Task: estimate the ML-DFT (r2SCAN) result for Ca$_{4}$Zr$_{3}$Al$_{2}$B$_{6}$PbO$_{24}$ (No. 148).
Answer: electron effective mass m* 1.66 mₑ

Q: What does ML-r²SCAN+rVV10 give for Cs2MgTiTe4 (C2/c)?
A: The electron effective mass m* is 3.2 mₑ.

Q: What does ML-r²SCAN+rVV10 give for Tl$_{2}$ZrGeCl$_{6}$ (No. 8)?
A: The electron effective mass m* is 1.91 mₑ.

Q: What does ML-r²SCAN+rVV10 give for Sr₄BiAsI₂ (P1, No. 1)?
A: The electron effective mass m* is 0.42 mₑ.

Q: What does ML-r²SCAN+U give for potassium sodium cobalt fluoride (K$_{4}$Na$_{6}$Co$_{3}$F$_{18}$) (No. 63)?
A: The electron effective mass m* is 41 mₑ.

Q: What does ML-DFT (r2SCAN) give for LiAl$_{2}$O$_{4}$H (No. 166)?
A: The electron effective mass m* is 0.52 mₑ.

Task: estimate the ML-r²SCAN+rVV10 result for PrSeI (No. 59).
Answer: electron effective mass m* 0.89 mₑ

Q: What does ML-r²SCAN+rVV10 give for cesium lithium copper chloride (CsLiCu$_{2}$Cl$_{4}$) (No. 23)?
A: The electron effective mass m* is 0.68 mₑ.

Q: What does ML-r²SCAN+U give for BaMn$_{2}$Si$_{2}$O$_{7}$ (No. 15)?
A: The electron effective mass m* is 0.47 mₑ.

Task: estimate the ML-DFT (r2SCAN) result for PbBAsO$_{5}$ (No. 144).
Answer: electron effective mass m* 0.97 mₑ

Q: What does ML-DFT (r2SCAN) give for C$_{20}$H$_{30}$N$_{4}$O$_{10}$ (No. 17)?
A: The electron effective mass m* is 12.4 mₑ.

Q: What does ML-r²SCAN+rVV10 give for potassium thallium copper selenide (KTl$_{2}$Cu$_{3}$Se$_{12}$) (No. 2)?
A: The electron effective mass m* is 0.72 mₑ.

Q: What does ML-r²SCAN+rVV10 give for C₂H₇AgN₆O (#14)?
A: The electron effective mass m* is 2.8 mₑ.

Q: What does ML-r²SCAN+rVV10 give for Tl2GeTeO6 (R3)?
A: The electron effective mass m* is 0.93 mₑ.

Q: What does ML-DFT (r2SCAN) give for K2SrP2O7 (P1)?
A: The electron effective mass m* is 0.53 mₑ.

Q: What does ML-DFT (r2SCAN) give for thallium palladium fluoride (TlPdF$_{6}$) (No. 87)?
A: The electron effective mass m* is 1.85 mₑ.